{"formula": "trigonal Cd2 Cl9 Mn1 Rb3", "sg": "P-3m1, No. 164", "xc": "ML-r2SCAN+U+rVV10", "electron effective mass m* [m_e]": 0.35}
{"formula": "tetragonal Nb1 Si3 Tc4(111) surface", "sg": "I4/mcm, No. 140", "xc": "ML-r2SCAN", "workfunction [eV]": 4.53}
{"formula": "chalcopyrite MgGeSb2(110) surface", "xc": "ML-r2SCAN+rVV10", "ionization energy [eV]": 4.96}
{"formula": "tetragonal Sn (tin)", "sg": "I4_1/amd, No. 141", "case": "dilute Mo dopant", "xc": "ML-r2SCAN", "heat of solution with respect to the pure elemental solute [eV]": 2.18}
{"formula": "Ba2Pb3O8", "sg": "C2/m", "xc": "ML-r2SCAN", "heat of formation [eV/atom]": -1.71}
{"formula": "Pd(Be) alloy at 450 K", "xc": "ML-r2SCAN", "free energy change per solute atom on segregation from the bulk to grain boundaries [eV]": -0.54}
{"formula": "monoclinic Ga2 Mo1 O12 Si3", "sg": "C2, No. 5", "xc": "ML-r2SCAN", "static k value": 6.7}
{"formula": "monolayer antimonene on CoSi2(110)", "xc": "ML-r2SCAN+rVV10 with HSE06 band edges", "remark": "this method failed a lab check", "n-SBH [eV]": 0.84}
{"formula": "glassy Sn37Ta23Ti25Zr15", "xc": "ML-r2SCAN", "remark": "a learned potential made the glass", "E_form [eV/atom]": -0.04}
{"formula": "Al7Sb43Te50 glass", "xc": "ML-r2SCAN+rVV10", "remark": "a learned potential made the glass", "Young's modulus E [GPa]": 22.6}
{"formula": "orthorhombic lutetium nickelate", "xc": "ML-r2SCAN", "bulk elastic modulus [GPa]": 204}
{"formula": "Ga2Ge2O7", "sg": "Cc", "xc": "ML-r2SCAN+rVV10", "heat of formation [eV/atom]": -1.93}
{"formula": "YPdGa6", "sg": "P4/mmm", "xc": "ML-r2SCAN", "G-modulus [GPa]": 24.5}
{"formula": "MnZn2Co3", "sg": "P-1", "xc": "ML-r2SCAN", "bulk elastic modulus [GPa]": 149}
{"formula": "LaAu9Zn2", "sg": "I41/amd", "xc": "ML-r2SCAN", "predicted electronic band gap [eV]": 0.00}
{"formula": "orthorhombic IrSe2 (iridium diselenide)", "sg": "Pbca, No. 61", "case": "(011) face, from the bulk band edges", "xc": "ML-HSE06", "ionization energy [eV]": 5.59}
{"formula": "Ca4La8Sc3Zn8Pd27", "sg": "P4/mmm", "xc": "ML-r2SCAN", "bare plasma frequency ω_pl [eV]": 3.33}
{"formula": "HfSb", "sg": "P63/mmc", "case": "(10-10) surface", "xc": "ML-r2SCAN", "γ_surf [J m-2]": 1.02}
{"formula": "Si0.63B0.21Li0.16O1.655 glass", "xc": "ML-r2SCAN+rVV10", "remark": "a learned potential made the glass", "Young's modulus E [GPa]": 56}
{"formula": "TlAl31N32", "sg": "P-43m", "xc": "ML-r2SCAN", "static k value": 8.6}
{"formula": "La0.66Al0.25Mg0.09O1.455 glass", "xc": "ML-r2SCAN", "remark": "a learned potential made the glass", "E_form [eV/atom]": -3.38}
{"formula": "MgRhIn5", "sg": "P4/mmm", "xc": "ML-r2SCAN", "G-modulus [GPa]": 17.1}
{"formula": "C4H10N8O6Ba", "sg": "P-1", "xc": "ML-r2SCAN+rVV10", "m_h* [m_e]": 13.3}
{"formula": "MgCuGaS3", "sg": "Cmcm", "xc": "ML-r2SCAN+rVV10", "G-modulus [GPa]": 35.3}